Ni(111) on KBr(001) (rock salt structure)
functional: ML-r2SCAN+rVV10 with HSE06 band edges
n-type Schottky barrier: 2.15 eV